Read every value below as a machine-learned estimate of what the stated method would give, not as a calculation or measurement. Some random noise has been added.

This section concerns the W_i–Co_Ge pair in α-quartz GeO2 (P3121, #152), whose pair binding energy (neutral pair from neutral constituents, isolated defects minus complex) in estimated HSE06 is about 6.4 eV.
Note that the estimated HSE06 cluster binding energy (isolated neutral vacancy and dopants minus the neutral cluster) for a monovacancy with three Te substituted in its first shell in Si is 8.29 eV.
The interface segregation energy (referenced to the dopant inside the semiconductor, negative if the best interface site attracts it) obtained with estimated r2SCAN for a single vanadium interstitial placed at the YRh (relaxed from COD 2310893)-on-Si(111) interface (remark: an idealized interface) is -2.69 eV.
Turning to YGe on Si(100) with the Cl_i defect at the interface (remark: an idealized interface), the estimated r2SCAN best-site segregation energy amounts to -3.39 eV.
In the case of S on As's site next to interstitial Ta in zinc-blende AlAs (F-43m), the Eb for neutral defects (energy released on pairing) from estimated HSE06 is about -0.4 eV.
For YGa (relaxed from COD 2310244) on Si(111) with interstitial O at the interface (remark: an idealized interface), estimated r2SCAN gives the dopant segregation energy (positive if the dopant prefers the semiconductor interior to every interface site) as -1.7 eV.
Within the estimated HSE06 approximation, the binding energy of the complex (neutral defects, positive if bound) for a Pd–Zr defect pair (Pd<sub>Mo</sub>–Zr<sub>i</sub>) in 2H-molybdenum disulphide (P6<sub>3</sub>/mmc) takes the value about 1.7 eV.
The short answer is that the estimated HSE06 Eb for neutral pair from neutral constituents (> 0 is attractive) for the yttrium-silver pair (Y_{Ge}–Ag_{i}) in zinc-blende SiGe (an ordered alloy) is 2.84 eV.
In estimated r2SCAN, the segregation energy (minimum dopant energy over interface sites minus its energy within the semiconductor) associated with substitutional S on the Si site placed at the BaGe-on-Si(111) interface (remark: an idealized interface) is about -3.75 eV.
Based on estimated HSE06, the binding energy (positive if they attract) (between neutral defects) for the As-Cl pair (As_S–Cl_i) in 2H-MoS2 is estimated at about 0.94 eV.
The incremental interstitial binding energy for an extra Nb atom between lattice sites added to a vacant site bordered by three Ga in substitutional positions in Ge (remark: all defects neutral), according to estimated HSE06, is 2.9 eV.
What does estimated r2SCAN give for the dopant segregation energy of the Mg-on-Ge substitution at the buried interface of TiB2-covered Ge(100) (remark: an idealized interface)? about -1.7 eV.
Within the estimated HSE06 approximation, the pairwise binding energy for Sr occupying one W site and the O-on-Se substitution on neighbouring sites in monolayer WSe2 (remark: all defects neutral) takes the value 1.1 eV.
The predicted interface segregation energy (referenced to the dopant inside the semiconductor, negative if the best interface site attracts it) for one Pd atom in an interstitial position at the junction of Cr3Si (A15) and SiGe(100) (remark: an idealized interface), using estimated r2SCAN, is about -2.02 eV.
According to estimated r2SCAN, the work of separation after relaxation for Ag(001)/fluorite-type CaF2(111) with 9.0e14 C atoms per square centimetre between film and substrate (remark: not checked against measurements) equals 0.2 J/m2.
Method: estimated HSE06; property: binding energy of the complex (neutral defects, positive means attraction); structure: a Fe interstitial adjacent to C at the O position (Fe_i–C_O) in wurtzite BeO; value: about 6.59 eV.
